TiTe2Pt9 (P4/mmm, No. 123) by ML-r²SCAN -> E_coh with spin-orbit coupling 4.93 eV per atom